# Machine-learning estimates for real and hypothetical materials (not calculations)

1. SrTa2Bi2Pb5O14 (space group P-1), neutral oxygen vacancy, O-rich: ML-r²SCAN energy of formation 3.72 eV
2. Sc5GaGe2 (space group I4/mcm), neutral germanium vacancy, Ge-rich: ML-r²SCAN energy of formation 3.33 eV
3. CsIn3F10 (space group Pmma), neutral cesium vacancy, Cs-rich: ML-r²SCAN energy of formation 7.90 eV
4. Bi2Ca4O9 (space group P-3c1), neutral oxygen vacancy, O-rich: ML-r²SCAN energy of formation 2.04 eV
5. KGaGeS4 (space group P3), neutral gallium vacancy, Ga-rich: ML-r²SCAN+rVV10 energy of formation 4.28 eV
6. Cr2(HAgO3)3 (space group P63/m), neutral H vacancy, H-rich: ML-r²SCAN+U energy of formation 2.78 eV
7. U4Si3B3Ru7 (space group Im-3m), neutral boron vacancy, B-rich: ML-r²SCAN energy of formation 1.95 eV
8. MgGe7Te8 (space group R3m), neutral germanium vacancy, Ge-rich: ML-r²SCAN+rVV10 energy of formation -0.05 eV